Source of all values: a machine-learned model estimating the named method's output, not calculations or measurements. Some random noise has been added.

Q: What is the surrogate r2SCAN dopant segregation energy (best interface site relative to the semiconductor interior, negative if the interface is preferred) for the Ga_Ge substitutional defect placed at the TiSi2 (C54)-on-Ge(001) interface (remark: an idealized interface)? A: -0.6 eV.
The table lists the surrogate r2SCAN segregation energy for interstitial Zn at the buried interface of Zr2Cu-covered Si(111) (remark: an idealized interface) as -2.1 eV.
Note on the Ca/Si(001) interface with the Zn interstitial (remark: an idealized interface): segregation energy per dopant atom with surrogate r2SCAN is about -1.93 eV.
Next is Pd at an interstitial site at the interface of PdGe on Si(111) (remark: an idealized interface), where surrogate r2SCAN puts the segregation energy (energy change on moving the dopant from inside the semiconductor to its most stable interface site) at -1.14 eV.
Within the surrogate r2SCAN approximation, the energy of segregation (dopant at the optimal interface site minus dopant in the semiconductor) for Sb at a site normally held by Si located at the SiGe(110)/ZrSi2 boundary (remark: an idealized interface) takes the value about -1.6 eV.
The table lists the surrogate r2SCAN interface segregation energy (lowest-energy interface site minus semiconductor bulk site) for an interface between CrGe and Si(111) containing a single B atom replacing Si (remark: an idealized interface) as about -0.4 eV.
Using surrogate r2SCAN, we find that the dopant segregation energy for substitutional Ga on the Si site at the junction of Zr5Ge3 and Si(111) (remark: an idealized interface) is -1.08 eV.
Here the segregation energy per dopant atom for an interface between Au and Si(111) containing the Nb_i defect (remark: an idealized interface) is given by surrogate r2SCAN as about -1.4 eV.
For an interstitial B atom at the AuSn (relaxed from COD 1510301)/Si(110) interface (remark: an idealized interface), we find the surrogate r2SCAN bulk-to-interface segregation energy to be -2.06 eV.
Applied to the V2B3/Si(001) heterointerface hosting Ga on the Si sublattice (remark: an idealized interface), surrogate r2SCAN gives the dopant segregation energy (positive if the dopant prefers the semiconductor interior to every interface site) as about -1.0 eV.
For the TiSe/Si(001) heterointerface hosting an extra Cu atom between lattice sites (remark: an idealized interface), surrogate r2SCAN gives the interfacial segregation energy (energy at the preferred interface site, taking the semiconductor interior as zero) as -1.10 eV.
